Surrogate-model predictions

[surrogate r²SCAN+rVV10] Fm-3m Co2MnGa(100) on top of P-3m1 MgBe2N2(10-11) (remark: this method failed a lab check: work of separation): work of interfacial separation = 1.8 J m-2
[surrogate r²SCAN+rVV10] Pm-3m TbHg(110) on top of P63/mmc boron nitride (0001) (remark: this method failed a lab check: work of separation): work of interfacial separation = 0.55 J m-2
[surrogate r²SCAN+rVV10] P63/mmc thallium(0001) on top of Pm-3m thallium bromide (100) (remark: this method failed a lab check: work of separation): work of interfacial separation = 0.34 J m-2
[surrogate r²SCAN+rVV10] Pnnm chromium tetraboride (101) on top of P63/mcm Hf5Ge3(10-10): work of interfacial separation = 4.21 J m-2
[surrogate r²SCAN+rVV10] P-3m1 silicon ditelluride (01-11) on top of Fm-3m magnesium sulfide (100) (remark: this method failed a lab check: work of separation): work of interfacial separation = 0.33 J m-2
[surrogate r²SCAN+rVV10] P4/mmm BaNb7O9(001) on top of Pnma diniobium carbide (201): work of interfacial separation = 2.71 J m-2
[surrogate r²SCAN+rVV10] Ir(111) on Mo5Si3(101) (W5Si3 structure) (remark: this method has passed no lab check, and failed one on pairs that react): work of separation (WoS) = 5 J m-2
[surrogate r²SCAN+rVV10] Fd-3m YNi2(111) on top of P-6m2 tungsten carbide (10-11): work of interfacial separation = 3.54 J m-2
[surrogate r²SCAN+rVV10] Pm-3n niobium-germanium(110) on top of Fm-3m indium monotelluride (110): work of interfacial separation = 2.5 J m-2
[surrogate r²SCAN+rVV10] P6/mmm titanium diboride (10-12) on top of P63/mmc nickel arsenide (10-10): work of interfacial separation = 2.58 J m-2
[surrogate r²SCAN+rVV10] R-3m NaTlO2(10-14) on top of I4/mcm barium ditelluride (112): work of interfacial separation = 0.69 J m-2
[surrogate r²SCAN+rVV10] Amm2 KNbO3(010) on Pm-3m CsCl(110): work of interfacial separation = 0.68 J m-2
[surrogate r²SCAN+rVV10] P6/mmm ThNi2(0001) on top of Pm-3n Mo3Ga(100): work of interfacial separation = 5.07 J m-2
[surrogate r²SCAN+rVV10] P4/nmm tin monoxide (001) on top of R-3m strontium nitride iodide (11-20): work of interfacial separation = 0.3 J m-2
[surrogate r²SCAN+rVV10] Aem2 Ta3S2(010) on Fm-3m BaS(100) (remark: this method failed a lab check: work of separation): work of interfacial separation = 0.41 J m-2
[surrogate r²SCAN+rVV10] gallium(010)/Ca-terminated calcium titanate (010) (remark: this method failed a lab check: a work of adhesion's change between two substrates): work of separation (WoS) = 0.88 J m-2
[surrogate r²SCAN+rVV10] P4/mmm MnIr(110) on top of I4/mmm titanium trialuminide (112): work of interfacial separation = 4.23 J m-2
[surrogate r²SCAN+rVV10] F-43m copper(I) bromide (110) on top of I4/mmm Sr3Ti2O7(001): work of interfacial separation = 0.57 J m-2
[surrogate r²SCAN+rVV10] Pm-3m YPt3(110) on top of P63/mcm Zr5Ge3(10-10): work of interfacial separation = 4.88 J m-2
[surrogate r²SCAN+rVV10] P42/mnm tin dioxide (110) on top of P4/nmm lanthanum oxyfluoride (001): work of interfacial separation = 1.86 J m-2
[surrogate r²SCAN+rVV10] F-43m niobium iron antimonide (100) on top of I4/mmm Ba2ZrO4(001): work of interfacial separation = 1.47 J m-2
[surrogate r²SCAN+rVV10] P63/mcm Hf5Al3N(10-11) on top of Pm-3m ruthenium aluminide (110): work of interfacial separation = 3.79 J m-2
[surrogate r²SCAN+rVV10] Pbam Ru5Si3(110) on top of P-3m1 BaMg2As2(0001) (remark: this method failed a lab check: work of separation): work of interfacial separation = 2.27 J m-2
[surrogate r²SCAN+rVV10] R32 trinickel diselenide (10-11) on top of P4/mbm Mo3B2(110): work of interfacial separation = 2.87 J m-2